# Neural-network predictions for materials that may not exist (not first-principles results)

| Compound | Theory | Interface energy per unit area [J/m²] |
|---|---|---|
| Y<sub>2</sub>Au/Si(110) Schottky junction | ML-r2SCAN meta-GGA | -0.16 |